Approximate values from a learned model for real and hypothetical materials (not first-principles results):

Within ML-r2SCAN, Sr3Sn2O7 (space group I4/mmm) is found to have a highest longitudinal-optic (LO) polar mode frequency of 759 cm-1.
Ir2Pd (space group P-6m2) was studied in ML-r2SCAN, where its average sound velocity equals 2.83 km/s.
As2SSr4 (space group I-42d) was studied in ML-r2SCAN, where its I_IR of the strongest band equals 541 km/mol.
C16H16S2 (space group P21/c) was studied in ML-r²SCAN+rVV10, where its energy spacing of the two uppermost valence bands equals 0.000 eV.
K3Ba2PO6 (space group C2/m) was studied in ML-r²SCAN+U, where its magnetic moment equals 0.000 μB per atom.
Within ML-r2SCAN, In19La5Pd8Rh3Ta3 (space group P63/mmc) is found to have a V/N of 21.5 Å3/atom.
Within ML-r²SCAN+rVV10 shifted to the HSE06 gap, AgF9Zn (space group I4/m) is found to have an absorption coefficient at 589 nm from direct transitions of 0.0 per μm.
Within ML-r²SCAN+U, F9InMn2Pa (space group P-1) is found to have an electron density-of-states effective mass of 15.7 m₀.